Estimates for ideal, clean interfaces

- Pnma ZrPtGe(101) on Pnma HfSi(110): surrogate r2SCAN+rVV10 interfacial work of separation 3.13 J m⁻²
- Fm-3m VH2(110) on I-42d CdSnP2(110): surrogate r2SCAN+rVV10 (remark: this method failed a lab check: work of separation) interfacial work of separation 1.7 J m⁻²
- trigonal CaCd2P2(0001)/monoclinic TaON(100): surrogate r2SCAN+rVV10 interfacial work of separation 0.72 J m⁻²
- orthorhombic PtO2(010)/tetragonal ZnSiAs2(110): surrogate r2SCAN+rVV10 interfacial work of separation 2.12 J m⁻²
- Cmcm Y3Ge4(001) on I4/mcm W2B(101): surrogate r2SCAN+rVV10 interfacial work of separation 3.66 J m⁻²
- I4/mmm In(001) on Fm-3m Pd(100): surrogate r2SCAN+rVV10 interfacial work of separation 3.49 J m⁻²
- Y(0001)/Zr-ended orthorhombic perovskite-structured SrZrO3(010) stack: surrogate r2SCAN+rVV10 (remark: this method failed a lab check: a work of adhesion's change between two substrates) interfacial work of separation 1.88 J m⁻²
- orthorhombic Ni3B(001)/orthorhombic YGe(001): surrogate r2SCAN+rVV10 interfacial work of separation 3.46 J m⁻²